Estimates, from a fitted model

# ML-estimated a-axis lattice constant [Å]; ML-estimated formation enthalpy [eV/atom]; ML-estimated thermal conductivity [W/(m K)]; ML-estimated volume modulus [GPa]
LiGaP2Se6 [P-31c] 6.94 -0.52 1.40 30
CsVBr6 [R-3] 8.56 -1.1 0.57 11
cubic Al<sub>3</sub>O<sub>8</sub>Pb<sub>2</sub>Yb [Pn-3m] 9.00 -2.8 2.53 72
K3SmSi2O7 [P63/mcm] 9.19 -3.0 1.59 71
hexagonal CeGa<sub>0.67</sub>Al<sub>1.33</sub> [P6/mmm] 5.018 -0.61 9.2 72
ErCuBi [F-43m] 5.648 -0.56 2.27 72
LiSb2AgS4 [I-42d] 6.66 -0.48 0.71 28
hexagonal FeH<sub>7</sub>C<sub>3</sub>S<sub>6</sub>Br [P6<sub>3</sub>] 11.32 -0.17 1.85 15